Machine-learning estimates, not calculations

{"compound": "PtP2 (110) on an InGaP2 (100) [zincblende (110)] substrate", "method": "ML-r2SCAN+rVV10", "work of separation [J/m²]": 2}
{"compound": "SiC (110) [F-43m] on a MgTe (10-10) substrate", "method": "ML-r2SCAN+rVV10", "work of separation [J/m²]": 1.1}
{"compound": "P-6m2 WN(0001) on P6/mmm BaAg5(0001)", "method": "ML-r2SCAN+rVV10", "work of separation [J/m²]": 3}
{"compound": "MnPd (110) on a CuGaS2 (110) substrate", "method": "ML-r2SCAN+rVV10", "remark": "this method failed a lab check: work of separation", "work of separation [J/m²]": 1.5}
{"compound": "La (001)–GaN (10−10) interface", "method": "ML-r2SCAN+rVV10", "remark": "this method failed its lab check", "work of separation [J/m²]": 2.4}
{"compound": "Im-3m W(110) on Im-3 CoSb3(110)", "method": "ML-r2SCAN+rVV10", "remark": "this method failed a lab check: work of separation", "work of separation [J/m²]": 3.3}
{"compound": "Fd-3m NdPt2(110) on R-3c LaAlO3(10-14)", "method": "ML-r2SCAN+rVV10", "remark": "this method failed a lab check: work of separation", "work of separation [J/m²]": 2.1}
{"compound": "Au (100) on a Mo (100) substrate", "method": "ML-r2SCAN+rVV10", "work of separation [J/m²]": 3.6}
{"compound": "BeS (110) on a Sr4P2O (001) substrate", "method": "ML-r2SCAN+rVV10", "work of separation [J/m²]": 1}
{"compound": "Fm-3m ZrN(100) on Pnma PdGe(011)", "method": "ML-r2SCAN+rVV10", "work of separation [J/m²]": 1.8}
{"compound": "HoHg (110) on a Cu2ZnSnS4 (100) substrate", "method": "ML-r2SCAN+rVV10", "remark": "this method failed a lab check: work of separation", "work of separation [J/m²]": 2.3}
{"compound": "Pt3Ge (112) on a LaGaO3 (001) substrate", "method": "ML-r2SCAN+rVV10", "remark": "this method failed a lab check: work of separation", "work of separation [J/m²]": 1.4}
{"compound": "CoSn2 (101) on a Cu2MgSiSe4 (010) substrate", "method": "ML-r2SCAN+rVV10", "remark": "this method failed a lab check: work of separation", "work of separation [J/m²]": 0.7}
{"compound": "MnPt (001) on a ThGe (100) substrate", "method": "ML-r2SCAN+rVV10", "work of separation [J/m²]": 3}
{"compound": "TbMg (100) on a ScAl3 (100) substrate", "method": "ML-r2SCAN+rVV10", "work of separation [J/m²]": 2.4}
{"compound": "NdHg (100) on a c-BN (100) substrate", "method": "ML-r2SCAN+rVV10", "remark": "this method failed a lab check: work of separation", "work of separation [J/m²]": 4}
{"compound": "I4/m Zr5Te4(110) on P63mc AlN(10-10)", "method": "ML-r2SCAN+rVV10", "remark": "this method failed a lab check: work of separation", "work of separation [J/m²]": 1.1}
{"compound": "HoMg (100) on a VIr3 (110) substrate", "method": "ML-r2SCAN+rVV10", "work of separation [J/m²]": 4.8}
{"compound": "Co3O4 (110) on an YScO3 (001) substrate", "method": "ML-r2SCAN+rVV10", "work of separation [J/m²]": 2.6}
{"compound": "Cu2CdSiTe4 (001) on a SnO (001) substrate", "method": "ML-r2SCAN+rVV10", "work of separation [J/m²]": 0.4}
{"compound": "RuAl (100) on a CaO (100) substrate", "method": "ML-r2SCAN+rVV10", "remark": "this method failed a lab check: work of separation", "work of separation [J/m²]": 1.7}
{"compound": "Li (110)–Si-terminated Mo3Si (110) interface", "method": "ML-r2SCAN+rVV10", "remark": "this method has passed no lab check, and failed one on pairs that react", "work of separation [J/m²]": 2.2}
{"compound": "Hf (0001) on an Y5Si3 (0001) substrate", "method": "ML-r2SCAN+rVV10", "work of separation [J/m²]": 3}
{"compound": "BaMoO3 (100) on a NbSe2 (0001) substrate", "method": "ML-r2SCAN+rVV10", "work of separation [J/m²]": 1.4}
{"compound": "NaMgAs (001) on a SiS2 (010) substrate", "method": "ML-r2SCAN+rVV10", "work of separation [J/m²]": 0.2}
{"compound": "Mo3Si (100) on a PtAl (111) substrate", "method": "ML-r2SCAN+rVV10", "work of separation [J/m²]": 4.2}
{"compound": "Pm-3m CsPbBr3(100) on Fm-3m Mg2Sn(111)", "method": "ML-r2SCAN+rVV10", "work of separation [J/m²]": 0.7}
{"compound": "Fm-3m TiN(100) on Cmcm YGe(001)", "method": "ML-r2SCAN+rVV10", "work of separation [J/m²]": 1.2}
{"compound": "I-42m Zr3GeO8(101) on Pnma K2SO4(001)", "method": "ML-r2SCAN+rVV10", "work of separation [J/m²]": 0.9}
{"compound": "Fm-3m Cu(100) on Pmmn Cu3Al(100)", "method": "ML-r2SCAN+rVV10", "work of separation [J/m²]": 3.2}
{"compound": "Tm (0001) on a Sr3As4 (010) substrate", "method": "ML-r2SCAN+rVV10", "remark": "this method failed a lab check: work of separation", "work of separation [J/m²]": 1.9}
{"compound": "TmNiSb (100) on a BaHBr (001) substrate", "method": "ML-r2SCAN+rVV10", "work of separation [J/m²]": 0.9}